Surrogate-model predictions

With ML-estimated r2SCAN+rVV10, we obtain for Sn(110) [I4$_{1}$/amd] deposited on NaRhO$_{2}$(0001) [R$\bar{3}$m] (remark: this method failed a lab check: work of separation) a work of separation of 0.91 J/m².
Calculations on LuPO$_{4}$(100) [I4$_{1}$/amd] deposited on YCuO$_{2}$(10$\bar{1}$0) [P6$_{3}$/mmc] with ML-estimated r2SCAN+rVV10 yield a work of separation of 0.74 J/m².
Calculations on a film of Au(001) on LaOCl(001) (matlockite type) with ML-estimated r2SCAN+rVV10 (remark: this method failed a lab check: a work of adhesion's change between two substrates) yield a work of separation of 0.47 J/m².
With ML-estimated r2SCAN+rVV10, we obtain for Ti$_{3}$AlC$_{2}$(0001) [P6$_{3}$/mmc] deposited on Yb(110) [Fm$\bar{3}$m] a work of separation of 2.07 J/m².
With ML-estimated r2SCAN+rVV10, we obtain for TiRu(111) [Pm$\bar{3}$m] deposited on LuS(100) [Fm$\bar{3}$m] a work of separation of 2.91 J/m².
Calculations on MoP$_{2}$(111) [Cmc2$_{1}$] deposited on Re(10$\bar{1}$0) [P6$_{3}$/mmc] with ML-estimated r2SCAN+rVV10 yield a work of separation of 4.06 J/m².
Calculations on Ba$_{2}$BiSbO$_{6}$(0001) [R$\bar{3}$] deposited on BiVO$_{4}$(11$\bar{1}$) [C2/c] with ML-estimated r2SCAN+rVV10 yield a work of separation of 0.89 J/m².
Calculations on I4/mmm Th2N2Te(101) on P-62m CaAgAs(10-10) with ML-estimated r2SCAN+rVV10 yield a work of separation of 1.38 J/m².
Calculations on a film of Hf(0001) on MgO(110) (rock salt type) with ML-estimated r2SCAN+rVV10 (remark: this method failed a lab check: a work of adhesion's change between two substrates) yield a work of separation of 2.3 J/m².
With ML-estimated r2SCAN+rVV10, we obtain for V$_{6}$Si$_{5}$(011) [Ibam] deposited on ScRh$_{3}$(110) [Pm$\bar{3}$m] a work of separation of 4.72 J/m².
With ML-estimated r2SCAN+rVV10, we obtain for a film of CuAu(101) on W$_{2}$C(101) (ζ-Fe2N type) (remark: this method has passed no lab check, and failed one on pairs that react) a work of separation of 3.16 J/m².
Calculations on Cr$_{2}$AlC(0001) [P6$_{3}$/mmc] deposited on LaCuO$_{3}$(01$\bar{1}$2) [R$\bar{3}$c] with ML-estimated r2SCAN+rVV10 yield a work of separation of 7.75 J/m².